Output of a DFT surrogate for possibly hypothetical materials:

ML-GGA-PBEsol run on Hf2B2N [R-3m, No. 166] finished: resistivity at 300 K = 9.7 μΩ cm
ML-PBEsol + SOC run on Sc2SnC [R-3m, No. 166] finished: resistivity at 300 K = 17.6 μΩ cm
ML-r²SCAN run on U2TcN2 [I4/mmm, No. 139] finished: resistivity at 300 K = 37.0 μΩ cm
ML-PBEsol + SOC run on FeRuSi [Cmcm] finished: resistivity at 300 K = 34.1 μΩ cm
ML-r²SCAN run on Zr2TlC [P6_3/mmc, No. 194] finished: resistivity at 300 K = 13.8 μΩ cm
ML-PBEsol + SOC run on LaYAl4 [R-3m, No. 166] finished: resistivity at 300 K = 42.4 μΩ cm
ML-r²SCAN run on SrCaGa6AgPd [P6_3mc, No. 186] finished: resistivity at 300 K = 28.8 μΩ cm
ML-r²SCAN run on Hf3TaRu4 [P4/mmm, No. 123] finished: resistivity at 300 K = 12.8 μΩ cm
ML-r²SCAN run on MnCo3C [Fm-3m, No. 225] finished: resistivity at 300 K = 40.6 μΩ cm
ML-r²SCAN run on Mg2Hg6Bi [C2/m, No. 12] finished: resistivity at 300 K = 36.6 μΩ cm
ML-r²SCAN run on IrSnGe3 [P3_121, No. 152] finished: resistivity at 300 K = 83 μΩ cm
ML-GGA-PBEsol run on CeTe [Fm-3m, No. 225] finished: resistivity at 300 K = 24.4 μΩ cm